Surrogate-model predictions

Crystal; Theory; Remark; Ideal work of separation [J m⁻²]
NiSi(001)/MoGe2(101) interface; surrogate r2SCAN+rVV10; -; 3.29
YbHg(100)/LiBr(100) interface; surrogate r2SCAN+rVV10; this method failed a lab check: work of separation; 0.52
CuS(0001)/Si2N2O(010) interface; surrogate r2SCAN+rVV10; this method failed a lab check: work of separation; 0.99
Mo3Ga(110)/Co2MnSi(110) interface; surrogate r2SCAN+rVV10; -; 4.44